formula, symmetry, case, functional, remark, result
amorphous Ge60Al34Ta6 oxide, -, -, an ML model of a learned potential, -, density 3.50 g cm⁻³
"Ba–Zn–B–O glass (32.3 at.% Ba, 15.9 at.% Zn, 1.5 at.% B and 50.4 at.% O)", -, -, ML-r2SCAN+rVV10, a learned potential made the glass, density 5.55 g cm⁻³
"AlN (10-10)/WC (10-11) interface, coincidence cell 4", -, -, ML-r2SCAN+rVV10, this method failed a lab check, ideal work of separation 2.97 J/m²
"In0.25Ga0.75As0.25Sb0.75/In0.875Ga0.125As0.875Sb0.125 interface, (001) orientation, at the in-plane lattice constant of InP", -, -, ML-HSE06 + SOC, this method failed a lab check, E_v(In0.25Ga0.75As0.25Sb0.75) - E_v(In0.875Ga0.125As0.875Sb0.125) 0.45 eV
CuLaBaTeO2, #63, -, ML-DFT-HSE06, -, electronic dielectric constant 5.52
Zn2SrCo5, #139, -, ML-DFT-r2SCAN, -, bare plasma frequency ω_pl 4.17 eV
Ba4Hg4Sn2Te9, Pbam, (111) surface, ML-DFT-r2SCAN, -, specific surface energy 0.30 J/m²
amorphous BeO0.61P0.26/1L WSe2, -, -, ML-r2SCAN with hybrid band edges, a learned potential made the glass; this method failed a lab check, conduction-band offset ΔE_c (barrier for electrons) 2.20 eV
HfZrSe6, Pmm2, -, ML-r2SCAN+rVV10, without LO-TO splitting, ω_max(Γ) 296 cm-1
PdRuTiSb, #119, -, ML-DFT-r2SCAN, -, bare plasma frequency ω_pl 2.32 eV
1L ZrS3/Pb (110), -, -, ML-r2SCAN+rVV10, -, unrelaxed work of separation W_sep 0.41 J/m²
Ni2Ru (103), #139, -, ML-RPBE, -, ΔE_CO* (RPBE) -1.68 eV
GeTeSe glass (atomic ratio Ge:Te:Se = 13:34:53), -, -, ML-r2SCAN+rVV10, a learned potential made the glass, ΔE_f -0.03 eV/atom
MoAl4Hf, #123, -, ML-DFT-PBEsol, -, bulk modulus K 129 GPa
La6Rh3Te, P21/m, (001) surface, ML-r2SCAN+rVV10, -, vacuum work function 2.98 eV
In0.6875Ga0.3125As0.5625P0.4375/Al0.625Ga0.375As0.6875Sb0.3125 on GaAs(001), -, -, ML-HSE06 + SOC, this method failed a lab check, E_c(Al0.625Ga0.375As0.6875Sb0.3125) - E_c(In0.6875Ga0.3125As0.5625P0.4375) 0.57 eV
Zn2RhBa8, #12, -, ML-r2SCAN+rVV10, -, bare plasma frequency ω_pl 1.58 eV
MgBi2S4, #12, point defect Zn_Bi, "an ML model of the study of a defect (r2SCAN+rVV10, against HSE06's band edges)", further charges may be stable, defect formation enthalpy at mid-gap E_F under the growth conditions most favourable to the defect 0.80 eV
1L Sb2Te3/NiAl (110), -, -, ML-r2SCAN+rVV10, -, unrelaxed work of separation W_sep 1.02 J/m²
RuTe2, #58, "Ru–Te exchange defect, charge: 0", ML-DFT-r2SCAN, -, site-exchange energy for two neighboring atoms 5.25 eV
Ga3TmC3, #18, -, ML-DFT-r2SCAN, -, electronic dielectric constant 11.2
Ag2ZnSiTeS3, Cm, -, "ML-HSE06 with spin-orbit coupling where it matters, averaged at 300 K, over all directions", -, ⟨m_h*⟩ (HSE06) 0.71 m₀
AuRb2CsO2, #62, at a temperature of 300 K, ML-DFT-r2SCAN, -, k_L (no isotope scattering) 0.76 W/(m·K)
amorphous Al85Ta15 oxynitride with 38% N, -, -, ML-DFT-r2SCAN, a learned potential made the glass, formation energy E_f -2.31 eV/atom
ordered Mg0.5Zn0.25Cd0.25Te (001), #2, -, ML-DFT-r2SCAN, -, ionization potential 5.93 eV
Be (0001) bonded to anti-anatase-type Mo2N (001), -, -, ML-r2SCAN+rVV10, this method failed a lab check, ideal work of separation 3.22 J/m²
Cu2NiO4, C2/c, -, ML-r2SCAN+U, -, ΔH_f -0.75 eV/atom
"a-SiO2/(W,Li)O_x/a-HfO2 (W:Li = 75:25 in the interlayer)", -, -, ML-DFT-r2SCAN, a learned potential made the glass; this method failed a lab check; the HfO2 is largely crystalline, change in threshold voltage -0.494 V
"amorphous HfO2 with a TaTl metal gate, with 4.5 interfacial O atoms per nm²", -, -, ML-DFT-r2SCAN, a learned potential made the glass, unrelaxed work of separation 2.21 J/m²
Fe3TiZn3MgP3O18, #188, -, "ML-r2SCAN, quasi-harmonic to first order", -, average linear CTE at 300 K (r2SCAN) 4.3 ×10⁻⁶ K⁻¹
GaSiAsTeSe glass (atomic ratio Ga:Si:As:Te:Se = 3:7:39:22:29), -, -, ML-DFT-HSE06, a learned potential made the glass, estimated band gap excluding tail states 1.81 eV
Bi (0001) bonded to ZrO2 (001) (tetragonal zirconia type), -, -, ML-r2SCAN+rVV10, this method failed a lab check, ideal work of separation 0.35 J/m²